Estimates, from a fitted model

Columns: ML-estimated melting temperature [kelvins]; ML-estimated thermal conductivity [W/(m K)]; ML-estimated Debye temperature [kelvin]
CuSbP₂Se₆ is 738 1.51 176
YbLiAg₂ is 839 47.7 172
Bi₃CCl₁₂ is 454 0.480 147
orthorhombic LaRb₂Cl₅ [Pnma, orthorhombic] is 932 0.78 192
Li₄GeS₃O₁₃ is 898 1.78 464
hexagonal HfYb₂ [P6₃/mmc, hexagonal] is 1308 5.4 148
GeSbTe is 803 1.75 191
Au2F is 859 31.1 137
orthorhombic Ag₃AsSe₄ [Pmn2₁, orthorhombic] is 816 0.357 159
Sn₂HI₅ is 486 0.448 111
MgLuC₂ is 1997 20.2 428
PtLu is 2404 40.4 207
tristrontium diantimonide (Sr₃Sb₂) is 1695 1.31 198
SnK₄I₆ is 728 0.415 120
N3CdH6 is 562 3.45 318
Eu₂Rh₃Se₂ is 1570 4.17 226
monoclinic Ga₃Bi₂SSe [C2/m, monoclinic] is 858 1.94 173
tetragonal Sn₂Eu [I4₁/amd, tetragonal] is 1214 11.2 190
CsK2Cl3 is 944 1.82 187
Ba8Ca(BN2)6 [Fd-3m] is 1519 1.70 283
HfK₈O₆ is 1251 1.70 309
CuBi(PO3)2 is 1058 2.14 322
PrCs₃Br₆ is 1035 0.462 115
ScSe2Pb is 1473 1.95 200
WNi₃O₆ is 1932 5.2 478
BaH₄Br₂O₈ is 629 1.11 256
NdSeCl is 1546 1.38 255
SiCdAg2Te4 [Pmn21] is 985 0.56 162
AuLa₃S₆ is 1632 1.04 263
Li₅Si₂ is 1044 19.0 541
Pr₂As₅ is 1468 2.05 265
tetragonal TlGe₂I₅ [I4/mcm, tetragonal] is 555 0.392 119